formula & method & remark & electron barrier [eV] \\
\hline
monolayer WSi2N4 on As(01-12) & ML-r2SCAN+rVV10 with HSE06 band edges & this method failed a lab check & 1.42 \\
monolayer Bi2Te3 on Mo(111) & ML-r2SCAN+rVV10 with HSE06 band edges & this method failed a lab check & -0.73 \\
monolayer α-In2Se3 (tetrahedral In down) on As(0001) & ML-r2SCAN+rVV10 with HSE06 band edges & this method failed a lab check & 0.57 \\
1L-GaSe in contact with 1T-TaS2 & ML-r2SCAN+rVV10 with HSE06 band edges & this method failed a lab check & 1.79 \\
1L-BiOI in contact with PtTe & ML-r2SCAN+rVV10 with HSE06 band edges & this method failed a lab check & -0.03 \\
monolayer HfS2 on Co(10-10) & ML-r2SCAN+rVV10 with HSE06 band edges & this method failed a lab check & 0.37 \\
monolayer Bi2Te3 on Pb(100) & ML-r2SCAN+rVV10 with HSE06 band edges & this method failed a lab check & -0.73 \\
1L-PdSe2 in contact with Rh (111) & ML-r2SCAN+rVV10 with HSE06 band edges & this method failed a lab check & 1.02 \\
1L-Sb2Te3 in contact with V (110) & ML-r2SCAN+rVV10 with HSE06 band edges & this method failed a lab check & -0.18 \\
monolayer SnO on Y(10-10) & ML-r2SCAN+rVV10 with HSE06 band edges & this method failed a lab check & 1.75 \\
1L-PtTe2 in contact with Mg (10-10) & ML-r2SCAN+rVV10 with HSE06 band edges & this method failed a lab check & 0.81 \\
1L-ZrS3 in contact with Cu (111) & ML-r2SCAN+rVV10 with HSE06 band edges & this method failed a lab check & 0.15 \\
monolayer WSSe (Se side down) on Pd(111) & ML-r2SCAN+rVV10 with HSE06 band edges & this method failed a lab check & 1.27 \\
1L-BiOCl in contact with Tl (10-10) & ML-r2SCAN+rVV10 with HSE06 band edges & this method failed a lab check & -0.38 \\
1L-WS2 in contact with NiTe2 & ML-r2SCAN+rVV10 with HSE06 band edges & this method failed a lab check & 0.84 \\
1L-SnSe2 in contact with AuAl2 (111) & ML-r2SCAN+rVV10 with HSE06 band edges & this method failed a lab check & 0.07 \\
monolayer phosphorene on RuAl(110) & ML-r2SCAN+rVV10 with HSE06 band edges & this method failed a lab check & 0.43 \\
monolayer GaS on TaN(110) & ML-r2SCAN+rVV10 with HSE06 band edges & this method failed a lab check & 1.17 \\
1L-GaS in contact with Hf (0001) & ML-r2SCAN+rVV10 with HSE06 band edges & this method failed a lab check & 1.67 \\
monolayer antimonene on IrO2(110) & ML-r2SCAN+rVV10 with HSE06 band edges & this method failed a lab check & 0.81 \\
1L-SnO in contact with Al (100) & ML-r2SCAN+rVV10 with HSE06 band edges & this method failed a lab check & 1.65 \\
1L-BiOI in contact with Sn (100) & ML-r2SCAN+rVV10 with HSE06 band edges & this method failed a lab check & -0.34 \\
1L-HfSe2 in contact with TaC (100) & ML-r2SCAN+rVV10 with HSE06 band edges & this method failed a lab check & 0.19 \\
1L-GaS in contact with NiSi2 (111) & ML-r2SCAN+rVV10 with HSE06 band edges & this method failed a lab check & 0.97 \\